Estimates, from a fitted model

Columns: ML-estimated Debye characteristic temperature [K]; ML-estimated formation enthalpy [eV/atom]; ML-estimated bulk modulus K [GPa]; ML-estimated tensile modulus [GPa]; ML-estimated rigidity modulus [gigapascals]
neodymium barium cobalt oxide NdBaCoO4, 370, -2.73, 118, 151, 60
Mo3Re2Ce3 intermetallic, 200, -0.07, 121, 94, 34.0
Tb(Ni2Ge)2, 350, -0.57, 144, 159, 59
Ta0.95Nb0.05, 260, -0.03, 200, 180, 69
potassium chromium selenide KCr3Se3, 210, -0.79, 29.8, 40.3, 15.7
vanadium lead carbide V2PbC, 300, -0.30, 148, 151, 59
Sr8Si43.14Ga2.86, 440, -0.19, 77, 108, 42.5
tantalum nickel phosphide Ta6Ni16P7, 360, -0.65, 228, 238, 88